Approximate values from a learned model for real and hypothetical materials.

| Formula | Space group | Case | Functional | Result |
|---|---|---|---|---|
| Dy2NTeF | I-4m2 | - | ML-r2SCAN+rVV10 | hole effective mass 0.49 m₀ |
| Ti2NiAl3 | P63/mmc | (10-10) surface | ML-DFT (r2SCAN) | work function Φ 3.97 eV |